ML-HSE06 predicts that Cs₂KAsF₆ in Fm3̄m, No. 225 has an estimated VBM–CBM gap of 5.97 eV.
ML-r2SCAN gives TiVSb₂ in I4₁md, No. 109 a shear modulus G of 54 GPa.